Estimated by a model fitted to DFT

At the ML-predicted HSE06 level, Ca on Zn's site next to Sn on Zn's site in wurtzite ZnO (P63mc) (remark: shallow levels aren't counted) shows a transition level above valence band (+2/+1) of 2.37 eV.

According to estimated HSE06, the As_Hf-Sn_Hf complex in monoclinic HfO2 has a binding energy (positive if they attract) (As_Hf(-3) + Sn_Hf(-2) → As_Hf–Sn_Hf(-5)) of -0.66 eV.